Values estimated by a neural network for real and hypothetical materials (not calculations)

With ML-r2SCAN+rVV10, we obtain for bilayer GeTe2 (remark: this method failed a lab check) a work of separation of 0.334 J/m².

Calculations on ordered Cs₀.₇₅K₀.₂₅RbSn₀.₂₅Ge₀.₇₅Se₃ (No. 12) with ML-r2SCAN+rVV10 yield a mean lattice thermal conductivity with one isotope of each element at 300 K by the Boltzmann equation in r2SCAN of 0.274 W/(m K).

With ML-DFT (r2SCAN), we obtain for CsSb₂F₁₁ (No. 14) a shear modulus of 6.6 GPa.

With ML-DFT (r2SCAN), we obtain for NaEuSiO4 (Pnma) an electron effective mass of 16.9 electron masses.

Calculations on ReTcB4 (Pmmn) with ML-DFT (r2SCAN) yield a shear modulus of 249 GPa.

With ML-r2SCAN+rVV10 with HSE06 band edges, we obtain for Zr-ended orthorhombic perovskite-type SrZrO₃(010) with a Cu(111) overlayer an electron barrier of 2.06 eV.

With ML-DFT (r2SCAN), we obtain for the (110) face of YSi₂ (No. 139) a work function of 3.62 eV.

Calculations on K₂CaSbPPbO₈ (No. 8) with ML-r2SCAN+U yield an estimated band gap of 3.56 eV.

Calculations on Lu₂Hf₂ZrC₂N₃ (No. 139) with ML-DFT (r2SCAN) yield a formation energy of -1.65 eV per atom.

With ML-DFT (r2SCAN), we obtain for dilute-limit Ni incorporation in fcc Rh a heat of solution from its element of 0.16 eV.

Calculations on aluminum containing dissolved hydrogen at 850 kelvin with ML-DFT (r2SCAN) yield a free energy of segregation to grain boundaries of -0.18 eV.

Calculations on Be on Mo's site in Be3MoN4 (Pmn21) with ML-hybrid DFT (HSE06) (remark: further charges may be stable) yield a transition level above valence band (0/-1) of 1.42 eV.

With ML-r2SCAN+U, we obtain for NaUBr₅ (No. 15) a hole mass of 14.7 m_e.

Calculations on Fm-3m K₂SiF₆(110) on top of P4mm BaTiO₃(110) with ML-r2SCAN+rVV10 (remark: this method failed a lab check) yield a work of separation of 0.83 J/m².

With ML-DFT (r2SCAN), we obtain for the (011) face of Ra₂TmSbO₆ (No. 44) (remark: 4f levels left out) an ionization energy of 3.85 eV.

With ML-r2SCAN+D4, we obtain for the (100) surface of BiCu2AsS4 (P21/m) an ionization energy of 4.67 eV.